Machine-learning estimates:

compound & theory & remark & result \\
\hline
amorphous Si80Mg20 oxynitride with 19% N & ML-r²SCAN & a learned potential made the glass & predicted gap with tail states 3.74 eV \\
glassy Y-Mg-Si-O (cation ratio Y:Mg:Si = 42:31:27) & ML-HSE06 & a learned potential made the glass & predicted gap with tail states 5.30 eV \\
glassy Ta-doped GeO₂ (3 cation % Ta) & ML-HSE06 & a learned potential made the glass & predicted gap with tail states 4.86 eV \\
glassy germanium-arsenic-antimony-selenium-sulfur (6 at.% Ge, 9 at.% As, 7 at.% Sb, 10 at.% Se and 68 at.% S) & ML-r²SCAN+D3 & a learned potential made the glass & predicted gap without tail states 1.94 eV \\
glassy Si-Y-Ti-O (cation ratio Si:Y:Ti = 45:35:20) & ML-HSE06 & a learned potential made the glass & predicted gap with tail states 4.65 eV \\
glassy Si₂₁.₉Mg₂₁O₄₁.₇N₁₅.₄ & ML-r²SCAN & a learned potential made the glass & predicted gap with tail states 3.30 eV \\
amorphous As52Sr27Sc21 oxide & ML-HSE06 & a learned potential made the glass & predicted gap with tail states 4.84 eV \\
glassy silicon-arsenic-tellurium-selenium-sulfur (34 at.% Si, 25 at.% As, 28 at.% Te, 4 at.% Se and 9 at.% S) & ML-r²SCAN+D3 & a learned potential made the glass & predicted gap without tail states 1.46 eV \\
glassy Si-Y-Ta-O (cation ratio Si:Y:Ta = 70:21:9) & ML-HSE06 & a learned potential made the glass & predicted gap with tail states 5.51 eV \\
amorphous As85Mg15 oxide & ML-HSE06 & a learned potential made the glass & predicted gap with tail states 4.33 eV \\
glassy silicon-antimony-tellurium-selenium (20 at.% Si, 2 at.% Sb, 50 at.% Te and 28 at.% Se) & ML-r²SCAN+D3 & a learned potential made the glass & predicted gap without tail states 1.33 eV \\
amorphous Al87Mg13 oxide & ML-r²SCAN & a learned potential made the glass & predicted gap with tail states 3.97 eV \\
glassy Si₂₈.₅Y₁₀O₄₀.₆N₂₀.₉ & ML-HSE06 & a learned potential made the glass & predicted gap with tail states 4.55 eV \\
glassy gallium-silicon-selenium (15 at.% Ga, 6 at.% Si and 79 at.% Se) & ML-r²SCAN+D3 & a learned potential made the glass & predicted gap without tail states 1.41 eV \\
glassy antimony-selenium-sulfur (16 at.% Sb, 16 at.% Se and 68 at.% S) & ML-r²SCAN+D3 & a learned potential made the glass & predicted gap without tail states 1.58 eV \\
glassy gallium-germanium-antimony-selenium (6 at.% Ga, 14 at.% Ge, 13 at.% Sb and 67 at.% Se) & ML-r²SCAN+D3 & a learned potential made the glass & predicted gap without tail states 1.63 eV \\
glassy Al-Si-Ta-Ti-O (cation ratio Al:Si:Ta:Ti = 43:31:20:6) & ML-r²SCAN & a learned potential made the glass & predicted gap with tail states 3.40 eV \\
glassy germanium-silicon-tellurium-selenium (5 at.% Ge, 33 at.% Si, 21 at.% Te and 41 at.% Se) & ML-HSE06 & a learned potential made the glass & predicted gap without tail states 2.31 eV \\
glassy Ga₃₈.₇Sr₂.₉O₅₃.₁N₅.₃ & ML-r²SCAN & a learned potential made the glass & predicted gap with tail states 2.82 eV \\
amorphous Si59La30Y11 oxide & ML-HSE06 & a learned potential made the glass & predicted gap with tail states 5.80 eV \\
glassy gallium-silicon-tellurium-sulfur (15 at.% Ga, 13 at.% Si, 14 at.% Te and 58 at.% S) & ML-HSE06 & a learned potential made the glass & predicted gap without tail states 2.11 eV \\
glassy germanium-tellurium-sulfur (22 at.% Ge, 7 at.% Te and 71 at.% S) & ML-r²SCAN+D3 & a learned potential made the glass & predicted gap without tail states 2.11 eV \\
glassy antimony-tellurium-selenium (15 at.% Sb, 62 at.% Te and 23 at.% Se) & ML-r²SCAN+D3 & a learned potential made the glass & predicted gap without tail states 0.90 eV \\
glassy gallium-germanium-antimony-phosphorus-tellurium (56 at.% Ga, 23 at.% Ge, 3 at.% Sb, 8 at.% P and 10 at.% Te) & ML-r²SCAN+D3 & a learned potential made the glass & predicted gap without tail states 1.47 eV \\
glassy gallium-antimony-selenium-sulfur (17 at.% Ga, 7 at.% Sb, 54 at.% Se and 22 at.% S) & ML-HSE06 & a learned potential made the glass & predicted gap without tail states 1.73 eV \\
glassy germanium-arsenic-selenium (8 at.% Ge, 26 at.% As and 66 at.% Se) & ML-r²SCAN+D3 & a learned potential made the glass & predicted gap without tail states 1.75 eV \\
glassy germanium-silicon-antimony-tellurium-selenium (12 at.% Ge, 11 at.% Si, 24 at.% Sb, 26 at.% Te and 27 at.% Se) & ML-HSE06 & a learned potential made the glass & predicted gap without tail states 1.62 eV \\
glassy Si-Al-Y-O (cation ratio Si:Al:Y = 65:21:14) & ML-r²SCAN & a learned potential made the glass & predicted gap with tail states 4.72 eV \\
glassy silicon-antimony-sulfur (5 at.% Si, 8 at.% Sb and 87 at.% S) & ML-r²SCAN+D3 & a learned potential made the glass & predicted gap without tail states 2.10 eV \\
glassy Si-Ta-La-O (cation ratio Si:Ta:La = 60:21:19) & ML-r²SCAN & a learned potential made the glass & predicted gap with tail states 4.12 eV \\
amorphous Ga85Ta15 oxide & ML-HSE06 & a learned potential made the glass & predicted gap with tail states 4.41 eV \\
amorphous As36Ge31Ga11Te22 & ML-r²SCAN+D3 & a learned potential made the glass & predicted gap without tail states 1.20 eV \\